* glassy B-Mg-Al-O (cation ratio B:Mg:Al = 72:19:9): ML-r2SCAN+rVV10 (remark: a learned potential made the glass) density 2.23 g/cc
* RbTcO$_{4}$(211) (#141): ML-r2SCAN+rVV10 surface formation energy 0.26 J/m2
* SrGa2As2 (P63/mmc): ML-r2SCAN+rVV10 K$_{0}$ 60 GPa
* Al$_{x}$Ga$_{1-x}$Sb (x = 0.125)–In$_{0.375}$Al$_{0.625}$As$_{0.6875}$Sb$_{0.3125}$ heterointerface grown on InP(001): ML-HSE06 with spin–orbit coupling (remark: this method failed a lab check) CBO (second layer relative to the first layer) -0.14 eV
* BaSnNb$_{2}$O$_{8}$(211) (#12): an ML model of the study of adsorption in HSE06 (starting from r2SCAN's structures) energy of adsorption of CO from the Heyd–Scuseria–Ernzerhof (HSE06) functional -0.48 eV
* NiTeSe$_{2}$ (#4): ML-r2SCAN+rVV10 hole effective mass 1.19 m0
* Si$_{1-x}$Sn$_{x}$ (x = 0.03125)–Al$_{0.75}$Ga$_{0.25}$As$_{0.8125}$P$_{0.1875}$ heterointerface grown on Al$_{0.9375}$Ga$_{0.0625}$As(110): ML-HSE06 with spin–orbit coupling (remark: this method failed a lab check) VBO (first layer relative to the second layer) 0.46 eV
* CsUPo$_{2}$ (#194), T/K = 300: ML-r2SCAN meta-GGA lattice thermal conductivity κ$_{pure}$ of isotopically pure material 1.55 W m⁻¹ K⁻¹
* LiPtBi (#194): ML-r2SCAN+rVV10 predicted band-gap energy 0.00 eV
* glassy silicon-antimony-tellurium-sulfur (9 at.% Si, 24 at.% Sb, 52 at.% Te and 15 at.% S): ML-r2SCAN+D3 (remark: a learned potential made the glass) per-atom formation energy -0.09 eV atom⁻¹
* VGe2 on Si(111): ML-r2SCAN with HSE06 band edges (remark: this method failed a lab check) barrier height Φ$_{Bn}$ 0.51 eV
* LiGaTe$_{2}$(110) (#122), from the bulk band edges: ML-HSE06 hybrid DFT E$_{vac}$ − E$_{VBM}$ 5.88 eV
* NiSi$_{2}$/6H-SiC (0001) Schottky contact: ML-r2SCAN with HSE06 band edges (remark: this method failed a lab check) barrier height Φ$_{Bn}$ 0.82 eV
* RbHoSe$_{2}$ (0001) (R-3m) deposited on NaInSe$_{2}$ (10-14) (R-3m), coincidence cell 2: ML-r2SCAN+rVV10 with HSE06 band edges (remark: 4f levels left out) VBO (film relative to the substrate) 1.79 eV
* Zn2O (P21), Zn and O on each other's sites, charge: 0: ML-r2SCAN+U total energy change on exchanging the positions of two nearby atoms 2.96 eV
* As$_{2}$S$_{5}$ (#14): ML-r2SCAN+rVV10 K$_{0}$ 11.0 GPa
* ThMo$_{2}$ (#194): ML-r2SCAN meta-GGA modulus of rigidity 27.0 GPa
* Y4Al3Sn (Pmm2), (110) surface: ML-r2SCAN meta-GGA surface formation energy 1.15 J/m2
* GeTaO4 (C2/m), at 300 K: ML-r2SCAN meta-GGA lattice thermal conductivity κ$_{pure}$ of isotopically pure material 8.9 W m⁻¹ K⁻¹
* CaY$_{4}$RuRh$_{2}$BaH$_{24}$ (#160): ML-r2SCAN meta-GGA ion-clamped dielectric constant 5.44
* ML GaS on a Tl (10-10) electrode: ML-r2SCAN+rVV10 energy per unit area to separate the interface into unrelaxed slabs 0.29 J/m2
* OAl2 (Fd-3m), (110) surface: ML-r2SCAN+rVV10 vacuum work function 3.94 eV
* YZn/Si (110) Schottky contact: ML-r2SCAN with HSE06 band edges (remark: this method failed a lab check) barrier height Φ$_{Bn}$ 0.34 eV
* Mn$_{4}$CdSi$_{3}$O$_{11}$ (#6), T/K = 300: ML-r2SCAN meta-GGA lattice thermal conductivity κ$_{pure}$ of isotopically pure material 1.90 W m⁻¹ K⁻¹